Machine-learning estimates for known or invented materials

compound; space group; system; functional; remark; result
Y7HfZr7TiNi14As15; P-3m1; -; ML-DFT-r2SCAN; -; elastic shear modulus 75 GPa
CdSe(101̄0) with an Yb overlayer; -; -; ML-DFT-r2SCAN; -; interfacial energy γ -3.76 J/m²
FeS(111); Pnma; -; ML-DFT-r2SCAN; -; surface energy 0.57 J/m²
Sr₂FeAlO₅; Cmc2₁; 300 K; ML-r2SCAN+U; -; isotope-pure lattice thermal conductivity (LTC) 3.7 W/(m K)
glassy Mg₀.₆₃Si₀.₃₇O₀.₈₆₅N₀.₃₃₆; -; -; ML-DFT-r2SCAN; a learned potential made the glass; form. energy -2.36 eV per atom
junction between β-AlInₓGa₁₋ₓO₃ (x = 0.5) and β-Al₁.₂₅In₀.₅Ga₀.₂₅O₃ (substrate: β-Al₀.₇₅Ga₁.₂₅O₃(001)); -; -; an ML model of a dielectric-dependent hybrid + spin-orbit coupling; this method failed a lab check; VBM of β-AlIn₀.₅Ga₀.₅O₃ relative to β-Al₁.₂₅In₀.₅Ga₀.₂₅O₃ 0.14 eV
a-SiO₂/a-HfO₂ (oxide layer: 75% V + 25% Ba); -; -; ML-DFT-r2SCAN; "a learned potential made the glass; this method failed a lab check; the HfO2 is largely crystalline"; threshold voltage shift -0.594 V
LiAlSiSe₄; I4̄; -; ML-r2SCAN+rVV10; -; mean κ_lat at 300 K with no phonon–isotope scattering (r2SCAN phonon BTE) 6.2 W/(m K)